Machine-learning estimates for known or invented materials (not first-principles results)

We ran ML-DFT (r2SCAN) on MnRhSb$_{4}$ in P2$_{1}$/c and found that its estimated E$_{gap}$ is 0.0 eV.
We ran an ML model of a dielectric-dependent hybrid with spin–orbit coupling on BaTiO$_{3}$/La$_{0.5}$Y$_{0.5}$ScO$_{3}$, (001) orientation, at the in-plane lattice constant of LaGaO$_{3}$ (remark: this method failed a lab check) and found that its CBO (La$_{0.5}$Y$_{0.5}$ScO$_{3}$ relative to BaTiO$_{3}$) is 2.9 eV.
When a-SiO$_{2}$/a-HfO$_{2}$ (oxide layer: 75% Ge + 25% C) is calculated with ML-DFT (r2SCAN) (remark: a learned potential made the glass; this method failed a lab check; the HfO2 is largely crystalline), the V$_{th}$ shift is -0.19 V.
When SrH$_{4}$As$_{2}$O$_{4}$ in P$\bar{1}$ (calculated at 300 K) is calculated with ML-r2SCAN+rVV10, the monoisotopic lattice thermal conductivity is 1.7 W m⁻¹ K⁻¹.
We ran ML-r2SCAN+rVV10 on Se$_{0.66}$Bi$_{0.34}$ glass (remark: a learned potential made the glass) and found that its formation energy E$_{f}$ is -0.2 eV per atom.
We ran ML-r2SCAN+rVV10 with HSE06 band edges on AlN(10$\bar{1}$0)/Y$_{2}$Ge$_{2}$O$_{7}$(100) and found that its VBO (AlN relative to Y$_{2}$Ge$_{2}$O$_{7}$) is 1.9 eV.
When Bi(0001) bonded to Ti-ended Ti$_{5}$Si$_{3}$(10$\bar{1}$1) is calculated with ML-r2SCAN+rVV10 (remark: this method failed a lab check), the work of separation W$_{sep}$ is 1.8 J/m2.
We ran ML-DFT (r2SCAN) on PdSn4 on AlP(001) and found that its interfacial energy σ is 0.8 J/m2.
We ran ML-DFT (r2SCAN) on PdZn15 in P-6m2 and found that its bulk modulus B$_{0}$ is 104 GPa.
We ran ML-DFT (r2SCAN) on KTi3S6 in P-31c and found that its formation energy from the elements is -1.6 eV per atom.
When IrCaO$_{4}$ in P2$_{1}$ is calculated with ML-DFT (r2SCAN), the free-carrier plasma frequency is 0.4 eV.
We ran ML-r2SCAN and r2SCAN+rVV10 on Ag$_{3}$K$_{3}$BrCl$_{4}$F in P$\bar{1}$ and found that its high-frequency dielectric constant is 3.1.
When WB in Pm$\bar{3}$m is calculated with ML-PBEsol with spin–orbit coupling, the ρ(300 K) is 15 μΩ cm.
We ran ML-DFT (r2SCAN) on BiAg$_{2}$Pd$_{5}$ in I4/mmm and found that its formation energy from the elements is -0.2 eV per atom.
When the HfC/Ga$_{2}$AsP(110) metal-semiconductor junction is calculated with ML-DFT (r2SCAN), the interfacial energy σ is 0.7 J/m2.
When PbCuCa$_{2}$O$_{6}$ in P2$_{1}$/c is calculated with ML-hybrid DFT (HSE06), the estimated E$_{gap}$ is 1.0 eV.